The numbers that follow are not calculations or measurements: all are machine-learned estimates of what the specified method would give. Some random noise has been added.

The incremental binding energy (separate cluster and interstitial minus the combined complex, all neutral) obtained with ML-predicted HSE06 for the complex formed when an extra Ag atom between lattice sites joins a vacancy whose nearest neighbours include two P in Ge is 3.81 eV.
Estimated pair binding energy for Br at a site normally held by Ge and an interstitial Nb atom side by side in SiGe, ordered as zinc blende (the real alloy is random) (remark: all defects neutral) (ML-predicted HSE06): 1.9 eV.
For interstitial C trapped by a complex of one vacancy and four Al on adjoining lattice sites in germanium, the incremental binding energy (separate cluster and interstitial minus the combined complex, all neutral) at the ML-predicted HSE06 level of theory is 6.21 eV.
For a system consisting of Sb(0001) in contact with Ta-ended ε-Fe2N-type Ta2N(0001) across an interface containing 5.5e14 S atoms per square centimetre (remark: this method has passed no lab check, and failed one on pairs that react), the ML-predicted r2SCAN+rVV10 interfacial work of separation is 0.8 J/m².
The table lists the ML-predicted r2SCAN relaxed film-substrate work of separation for the interface between Pt3Sn(111) and S-ended Ti2SC(0001) (211 MAX structure) containing 11.3 atoms/nm² of Cl (remark: not checked against measurements) as 0.0 J/m2.
The dopant segregation energy (positive if the dopant prefers the semiconductor interior to every interface site) for Ta at an interstitial site at the SiGe(001) face beneath a layer of Eu (bcc) (remark: an idealized interface), according to ML-predicted r2SCAN, is -3.18 eV.
For Si occupying one O site in the first coordination shell of an extra Na atom between lattice sites in Y2O3, the association energy (energy released on pairing, with all species neutral) at the ML-predicted HSE06 level of theory is 3.07 eV.
With the ML-predicted r2SCAN functional, the segregation energy (energy change on moving the dopant from inside the semiconductor to its most stable interface site) for interstitial vanadium sitting between the ErZn12 film and the SiGe(110) surface (remark: an idealized interface) works out to -1.9 eV.
The ML-predicted HSE06 data give the incremental binding energy (separate cluster and interstitial minus the combined complex, all neutral) for a vacant site bordered by four Bi in substitutional positions in silicon with interstitial C attached as about 0.6 eV.
What does ML-predicted r2SCAN give for the dopant segregation energy of a single Co interstitial at the boundary between Si(001) and a film of ScNi2Ga (remark: an idealized interface)? -1.8 eV.
We report the ML-predicted r2SCAN segregation energy (energy change on moving the dopant from inside the semiconductor to its most stable interface site) for one Li atom in an interstitial position at the boundary between SiGe(110) and a film of CoSi2 (remark: an idealized interface) as -0.74 eV.
The ML-predicted HSE06 functional places the neutral-pair binding energy for interstitial Cl and an interstitial F atom side by side in wurtzite ZnO at 1.9 eV.
For the association energy (energy released on pairing, with all species neutral) for one H atom in an interstitial position and substitutional Pd on the N site side by side in Si2N2O, the ML-predicted HSE06 value is 3.29 eV.
In the ML-predicted HSE06 description of a vacancy whose nearest neighbours include two As in Ge after capturing an extra N atom between lattice sites (remark: all defects neutral), the interstitial-to-cluster binding energy is about 2.3 eV.
At the ML-predicted HSE06 level, the binding energy (separated minus paired, all defects neutral) for the nearest-neighbour pair of Si at a site normally held by O and substitutional As on the O site in SrTiO3 is 2.1 eV.
Note that the ML-predicted HSE06 binding energy for an extra Ag atom between lattice sites next to Cd substituting for Si in silicon (remark: all defects neutral) is about 1.7 eV.
Here the work of separation for Cr(110)/VSi-ended V3Si(001) (A15 structure) with 0.42 ML of F between film and substrate (remark: not checked against measurements) is given by ML-predicted r2SCAN as 2.8 J/m2.
For the nearest-neighbour pair of Na at an interstitial site and the Co_i defect in wurtzite AlN, the neutral-pair binding energy expected from ML-predicted HSE06 is 1.2 eV.
